Estimated by a model fitted to DFT

surrogate HSE06 gives Nb at a site normally held by Hf in the first coordination shell of a single C atom replacing O in o-HfO2 (space group Pca21) a fixed-charge binding energy for C_O(-2) + Nb_Hf(0) → C_O–Nb_Hf(-2) of 0.63 eV. ML-estimated HSE06 gives the nearest-neighbour configuration of Ni at a site normally held by Si and a single N atom replacing Si in Si-I a binding energy (positive if they attract) (Fermi level at the valence band's top) of 1.14 eV. ML-HSE06 gives As substituting for O next to N replacing an O atom in alpha-Al2O3 a binding energy for all-neutral constituents of 1.53 eV. ML-HSE06 gives Te on C's site next to interstitial C in 4H-SiC a neutral complex dissociation energy of 2.37 eV. estimated HSE06 gives one In atom in place of a host Ga atom directly beside a single Na atom replacing Ga in wurtzite GaN a defect-pair binding energy for In_Ga(0) + Na_Ga(-1) → In_Ga–Na_Ga(-1) of 0.01 eV.